Machine-learning estimates, not calculations

When a film of lanthanum tantalate (001) on Ho2O2Se(01-11) is calculated with ML-r2SCAN+rVV10, the W_sep is 1.14 J m⁻².

When a film of gold(110) on Si2CN4(100) is calculated with ML-r2SCAN+rVV10 (remark: this method failed a lab check: work of separation), the W_sep is 1.05 J m⁻².

When a film of dinickel silicide (100) on potassium trisulfide (010) is calculated with ML-r2SCAN+rVV10 (remark: this method failed a lab check: work of separation), the W_sep is 1.91 J m⁻².

We ran ML-r2SCAN+rVV10 on P4mm PbTiO3(100) on C2/m BiSe2(100) and found that its W_sep is 0.8 J m⁻².

When a film of nickel monoboride (010) on BaPd(010) is calculated with ML-r2SCAN+rVV10, the W_sep is 1.35 J m⁻².

We ran ML-r2SCAN+rVV10 on a film of hafnium dihydride (101) on magnesium cyanamide (01-12) (remark: this method failed a lab check: work of separation) and found that its W_sep is 0.76 J m⁻².

When a film of PtSn2(111) on copper(II) sulfide (0001) is calculated with ML-r2SCAN+rVV10, the W_sep is 1.08 J m⁻².

When a film of palladium(100) on ruthenium(0001) is calculated with ML-r2SCAN+rVV10, the W_sep is 4.42 J m⁻².

We ran ML-r2SCAN+rVV10 on Pnma TiSi(001) on Pnnm CuSe2(010) and found that its W_sep is 1.87 J m⁻².

When a film of NdPt2(110) on Pt3Si(10-1) is calculated with ML-r2SCAN+rVV10, the W_sep is 3.75 J m⁻².

When Fm-3m Pb(111) on Fm-3m Rb2TeCl6(100) is calculated with ML-r2SCAN+rVV10 (remark: this method failed a lab check: work of separation), the W_sep is 0.19 J m⁻².

We ran ML-r2SCAN+rVV10 on a film of titanium disilicide (010) (Cmcm) on beryllium fluoride (01-11) (remark: this method failed a lab check: work of separation) and found that its W_sep is 1 J m⁻².